CaSeS3 in #62; ML-r²SCAN+rVV10 and r²SCAN; highest infrared intensity among the vibrational modes: 406 km/mol
Y2AgCuO2Te2 in #115; ML-r2SCAN; highest infrared intensity among the vibrational modes: 2764 km/mol